compound; space group; case; theory; remark; transition level above valence band (+1/0) [eV]
monoclinic O11 S4 Te2; C2/c; O monovacancy (V_O); ML-HSE; further charges may be stable; 1.51
cubic Au3 Bi4 Y3; I4̄3d; Te on the Bi site (Te_Bi); ML-HSE; further charges may be stable; 0.76
tetragonal Ba1 Hf1 N2; P4/nmm; vanadium on the Hf site; ML-r2SCAN with HSE06 band edges; further charges may be stable; 1.43
triclinic Li2 O7 W2; P1̄; Co on the Li site (Co_Li); ML-r2SCAN with HSE06 band edges; further charges may be stable; 3.94
monoclinic C₂HCsN₈; Pc; N monovacancy (V_N); ML-r2SCAN with HSE06 band edges; further charges may be stable; 2.29
monoclinic In2 Te6 Zn3; C2; Te monovacancy (V_Te); ML-HSE; further charges may be stable; 0.35
monoclinic Fe1 P4; P2₁/c; As on the P site (As_P); ML-r2SCAN with HSE06 band edges; further charges may be stable; 0.45
Hg2GeSiN4; I-4; N vacancy; ML-HSE; further charges may be stable; 1.48